Surrogate-model predictions

Q: What does ML-predicted HSE06 give for Be at an interstitial site directly beside interstitial Li in β-SiC?
A: The association energy for Be_i(0) + Li_i(+1) → Be_i–Li_i(+1) is 0.45 eV.

Q: What does ML-predicted HSE06 give for an interstitial H atom immediately neighbouring In at a site normally held by Zr in monoclinic ZrO2?
A: The binding energy (attraction positive) for In_Zr(-1) + H_i(+1) → In_Zr–H_i(0) is 0.46 eV.

Q: What does ML-estimated HSE06 give for Ta replacing a Hf atom beside a Na atom occupying a Hf site in o-HfO2 in Pca21?
A: The complex binding energy for total charge -6 is -1.07 eV.

Task: estimate the surrogate HSE result for a defect pair of vanadium in an interstitial position and substitutional beryllium in cubic diamond (C).
Answer: pair binding energy (p-type limit, E_F = E_v, positive = bound) 4.31 eV

Q: What does estimated HSE06 give for a single Ti atom replacing Ge in the first coordination shell of a single Cl interstitial in α-quartz GeO2 in P3121?
A: The binding energy (positive if they attract) (Ti_Ge(0) + Cl_i(-1) → Ti_Ge–Cl_i(-1)) is 0.7 eV.

Task: estimate the ML-HSE06 result for one As atom in place of a host Al atom and an extra F atom between lattice sites on neighbouring sites in θ-Al2O3.
Answer: association energy for As_Al(+2) + F_i(-1) → As_Al–F_i(+1) 1.42 eV

Q: What does ML-HSE06 give for a single Fe atom replacing Hf paired with a single C atom replacing O at nearest-neighbour distance in HfZrO4 in Pc (an ordered alloy)?
A: The binding energy (positive if they attract) (C_O(0) + Fe_Hf(-1) → C_O–Fe_Hf(-1)) is 1.51 eV.

Task: estimate the ML-HSE06 result for a C atom occupying an O site next to a Sn vacancy in rutile SnO2.
Answer: stabilization energy of the pair in C_O(+5) + v_Sn(0) → C_O–v_Sn(+5) 6.45 eV